Estimates, from a fitted model

# ML-estimated modulus of rigidity [GPa]; ML-estimated highest phonon frequency [cm^-1]; ML-estimated bulk modulus [GPa]
HfNb$_2$ is 28.2 218 140
ZrC$_{0.846}$Ni$_{0.094}$ is 131 626 194
NaNi$_2$F$_5$ is 35.7 556 72
BaY$_3$Ge$_3$Rh is 42.6 232 69
Ni2LuAl is 53 295 119
Lu$_{0.5}$V$_{0.5}$ is 33.1 180 77
TaC$_{0.396}$Ir$_{0.594}$ is 132 516 303
Ba$_{0.97}$Sr$_{0.03}$Cl$_2$ is 14.0 182 32.1
Cd$_2$Si is 33.3 208 63
Ge$_2$Ta$_2$O$_9$ is 89 947 178
CaCo$_{1.84}$P$_{0.1}$As$_{1.9}$ is 46.8 308 70
Fe$_2$SnC is 61 656 126
Ba$_{0.92}$Ni$_4$Sb$_{4.91}$Sn$_{7.09}$ is 43.0 210 84
Ti$_3$Si$_{0.57}$Ge$_{0.43}$C$_2$ is 135 682 172
Ta2CuC is 77 687 221
Mg(RuB)2 is 100 698 206
Pt$_{11}$Ni$_6$Si$_6$ is 79 343 235
Nb$_{0.6}$Mo$_{0.4}$C$_{0.964}$ is 197 647 315
Ga0.1In0.9Se is 15.5 245 33.2
FeMoRh is 104 272 245
Mn$_2$MgC$_2$ is 75 723 141
Sr$_7$Mn$_3$Pt$_6$O$_{22}$ is 53 653 139
BaNdO$_3$ (Pm$\bar{3}$m, No. 221) is 49.9 515 105
FeMoS$_4$ is 24.3 483 41.0
Ba$_3$GdRhO$_6$ (R$\bar{3}$c, No. 167) is 50.0 573 107
Zr$_6$AlSnB$_4$ is 92 660 139
Sr1.16Ba0.84CoO2Cu2S2 is 37.6 532 72
Na2GeCl6 is 6.5 354 14.4
Si$_{0.59}$Ge$_{0.41}$C is 182 885 215
Ce5CoPb3 (P63/mcm) is 22.5 180 48.1
Fe$_{2.925}$Ca$_{0.081}$Mg$_{0.0621}$Mn$_{0.0069}$Al$_{1.9}$Si$_3$O$_{12}$ is 94 1012 178
Cs$_2$BeBr$_4$ (R$\bar{3}$, No. 148) is 5.6 437 12.3